Rough figures, taken from calculations and perturbed at random

HfO2 (space group Pca21), Ta on the Hf sublattice adjacent to the Mg_Hf substitutional defect | approximate HSE06 | fixed-charge binding energy (q = -1) 0.55 eV